1. Gd6P4O10·4H2O (space group P-1, No. 2): ML-DFT (r2SCAN) (remark: without LO-TO splitting) highest Γ-point phonon frequency 2774 1/cm
2. C2/c SrAl4O7(001)/R-3m RbSmSe2(10-14) junction: ML-r2SCAN+rVV10 with HSE06 band edges (remark: 4f levels left out) VBO (SrAl4O7 relative to RbSmSe2) -2.08 eV
3. RhF3 (space group R-3c), (01-12) surface: ML-DFT (r2SCAN) specific surface energy 1.10 J/m2
4. As0.77Te0.18Sb0.05 glass: ML-DFT (r2SCAN) (remark: a learned potential made the glass) static dielectric constant 22.4